According to ML-HSE06, ICuHfSe2S (Cmcm) has a predicted band gap of 0.82 eV.
According to ML-HSE06, RbLi2BS3 (Pnma) has an electronic contribution to the dielectric constant of 3.31.
At the ML-r2SCAN level, the Nd₄RuAl(110) surface (F-43m, no. 216) shows a r2SCAN-calculated adsorption energy E_ads for OH of -2.55 eV.
According to ML-HSE06, BaV(BO₃)₂ (R-3, no. 148) has an electronic contribution to the dielectric constant of 3.73.
At the ML-r2SCAN level, O₆FeRu (I4/mmm, no. 139) shows a bulk modulus B0 of 101 GPa.
At the ML-r2SCAN+rVV10, quasi-harmonic to first order level, NaAlSb₂S₆ (P-31c, no. 163) shows a mean linear thermal expansion coefficient at 300 K from r2SCAN of 15.7 ppm/°C.
At the ML-r2SCAN level, NiAl2Se4 (P4122) shows a bulk modulus B0 of 78 GPa.
At the ML-r2SCAN level, a neutral missing Pd atom (VPd) in Pd₅AgAs (P4/mmm, no. 123) (Pd-rich chemical potentials) shows an E_form of 0.93 eV.
According to ML-r2SCAN, the Ca₄AlGaPbS₈(001) surface (Cmcm, no. 63) (from the bulk band edges) has a VBM depth below vacuum of 5.75 eV.
According to ML-r2SCAN+rVV10 with HSE06 band edges, the ML ZrSe₂/NbS₂ interface (remark: this method failed a lab check) has a ΦBn of 1.05 eV.
According to ML-r2SCAN, LaH₂/GaP(110) has an interfacial energy γ of -0.55 J/m^2.
According to ML-r2SCAN with HSE06 band edges, substitutional N on the O site (NO) in In₂Ti₂O₇ (C2/m, no. 12) (remark: further charges may be stable) has a (0/1-) CTL above the VBM of 2.10 eV.
According to ML-r2SCAN+rVV10, amorphous Al15Se85 (remark: a learned potential made the glass) has a material density of 4.06 g/cm³.
According to ML-HSE06 with spin–orbit coupling, CdSe0.3125Te0.6875/MgSe0.25Te0.75 on InP(110) (remark: this method failed a lab check) has a conduction band offset (MgSe₀.₂₅Te₀.₇₅ relative to CdSe₀.₃₁₂₅Te₀.₆₈₇₅) of 0.87 eV.
At the ML-r2SCAN level, amorphous Ga57La43 oxynitride with 35% N (remark: a learned potential made the glass) shows a formation energy of -2.16 eV atom⁻¹.
At the ML-HSE06 with spin–orbit coupling level, the interface of In₀.₁₈₇₅Al₀.₆₈₇₅Ga₀.₁₂₅As₀.₃₇₅P₀.₆₂₅ with Al₀.₇₅Ga₀.₂₅As₀.₉₃₇₅Sb₀.₀₆₂₅, pseudomorphic on GaAs(001) (remark: this method failed a lab check) shows a valence band offset (In₀.₁₈₇₅Al₀.₆₈₇₅Ga₀.₁₂₅As₀.₃₇₅P₀.₆₂₅ relative to Al₀.₇₅Ga₀.₂₅As₀.₉₃₇₅Sb₀.₀₆₂₅) of -0.38 eV.
At the ML-r2SCAN level, Sr₂Rh₂Al (C2/c, no. 15) shows a bare plasma frequency ωpl of 2.89 eV.
At the ML-r2SCAN+rVV10 with HSE06 band edges level, a Sb-on-S antisite (SbS) in Sb₂S₃ (antimony sulfide) (P-1, no. 2) (remark: further charges may be stable) shows a (0/1-) CTL above the VBM of 1.26 eV.
At the ML-r2SCAN+U+rVV10 level, the NaIn₂UI₆(0001) surface (R3, no. 146) (from the bulk band edges) shows a VBM depth below vacuum of 5.20 eV.
At the ML-r2SCAN+rVV10 with HSE06 band edges level, Co(0001) in contact with CeO₂(111) shows a ΦBn of 0.77 eV.
According to ML-r2SCAN, the Al host with Sn solute at T = 550 K has a grain-boundary segregation free energy ΔG_seg of -0.67 eV.
At the ML-r2SCAN+U level, NiTi₂O₅ (C2/c, no. 15) shows a mh of 4.2 mₑ.
At the ML-r2SCAN level, Sn₃Rh₇As₄ (C2/m, no. 12) shows a bare plasma frequency ωpl of 2.78 eV.
At the ML-r2SCAN level, Pb₂SrSn₂O₇ (R-3m, no. 166) shows a ΔHf of -1.83 eV atom⁻¹.
At the ML-r2SCAN+rVV10 level, the Cs₂HgSnTe₄(20-1) surface (C2/c, no. 15) shows a VBM depth below vacuum of 4.24 eV.
At the ML-r2SCAN level, Y₁₂NbFeCoB₁₁ (P4/nmm, no. 129) shows a predicted band gap of 0.00 eV.
At the ML-r2SCAN+rVV10 level, Y₃GaBr₃ (Pm-3m, no. 221) shows a shear modulus of 33.7 GPa.
At the ML model of a dielectric-dependent hybrid with spin–orbit coupling level, β-Al1.25In0.25Ga0.5O3/β-Al1.5Ga0.5O3 on β-Al0.5Ga1.5O3(001) (remark: this method failed a lab check) shows a conduction band offset (β-Al₁.₅Ga₀.₅O₃ relative to β-Al₁.₂₅In₀.₂₅Ga₀.₅O₃) of 0.65 eV.
At the ML-r2SCAN level, amorphous tantalum silicon yttrium oxynitride (Si/(Ta+Si+Y) = 0.24, Y/(Ta+Si+Y) = 0.19, N/(N+O) = 0.4) (remark: a learned potential made the glass) shows a predicted bandgap with tail states of 2.63 eV.
According to ML-r2SCAN, ZnIn₂GeN₄ (I-42m, no. 121) (300 K) has a κL (isotopically pure) of 46 W/m·K.
At the ML-r2SCAN+rVV10 level, Sb₃Se₂ (R-3m, no. 166) shows a predicted band gap of 0.00 eV.
At the ML-HSE06 level, TlCrTeO₆ (P-31c, no. 163) shows an electronic contribution to the dielectric constant of 4.69.